Estimated by a model fitted to DFT

- HfO2 in Pca21, substitutional W on the Hf sublattice beside a Mn atom occupying a Hf site: ML-HSE06 (remark: shallow levels aren't counted) thermodynamic charge transition level (-1/-2) from the valence band 3.93 eV